Q: What does ML-HSE06 + SOC give for AlAs/Al0.125Ga0.875As on GaAs0.3125P0.6875(001) (remark: this method failed a lab check)?
A: The valence band offset of AlAs with respect to Al₀.₁₂₅Ga₀.₈₇₅As is -0.52 eV.